Surrogate-model predictions

Formula	Theory	Work of separation [J/m²]
F-43m CuBr(110)/I-4 ZnIn2Se4(100)	ML-r2SCAN+rVV10	0.21